Estimates from a network trained on simulations for materials that may not exist:

ML-r2SCAN+rVV10 run on P6₃/mmc AuSn(10-11)/Pnma LaGaO₃(100) finished: minimum interfacial distance = 2.12 angstrom
ML-r2SCAN+rVV10 with HSE06 band edges run on I4₁/a BaWO₄(001)/4H SiC(10-10) interface finished: ΔEc (film relative to the substrate) = -0.11 eV
ML-r2SCAN run on BiBO₃ in R3m finished: me* along c = 0.58 mₑ
ML-r2SCAN run on TbCo6Ge6 in P6/mmm finished: reflectance at a wavelength of 450 nm = 45.1 %